{"formula": "LaGeSe4", "sg": "P21/m, No. 11", "xc": "ML-HSE", "estimated band gap [eV]": 0.00}
{"formula": "SiIrAs", "sg": "P21/c, No. 14", "xc": "ML-DD-r²SCANH with spin-orbit coupling", "estimated band gap [eV]": 0.78}
{"formula": "TiPb15O17", "sg": "I4mm, No. 107", "xc": "ML-HSE", "estimated band gap [eV]": 2.23}
{"formula": "Y3VO7", "sg": "P-1", "xc": "ML-GW (G0W0 from r²SCAN)", "estimated band gap [eV]": 4.18}
{"formula": "VSrNa5P4", "sg": "Cc, No. 9", "xc": "ML-HSE", "estimated band gap [eV]": 1.55}
{"formula": "In2Zn12Al4Mg3", "sg": "Cm, No. 8", "xc": "ML-HSE", "estimated band gap [eV]": 0.00}
{"formula": "MgNaBO3", "sg": "C2/c, No. 15", "xc": "an ML model of an optimally tuned hybrid", "estimated band gap [eV]": 7.97}
{"formula": "Na6Lu8O18", "sg": "P21/c, No. 14", "xc": "ML-HSE", "estimated band gap [eV]": 4.47}
{"formula": "YCaKCl6", "sg": "P-31c, No. 163", "xc": "ML-HSE", "estimated band gap [eV]": 6.78}
{"formula": "BiY4Ba3O10", "sg": "P-3, No. 147", "xc": "ML-HSE", "estimated band gap [eV]": 1.15}
{"formula": "AuInBaS3", "sg": "Pnma, No. 62", "xc": "ML-HSE", "estimated band gap [eV]": 2.02}
{"formula": "Fe4SrBaC4", "sg": "P4/mbm, No. 127", "xc": "ML-HSE", "estimated band gap [eV]": 0.00}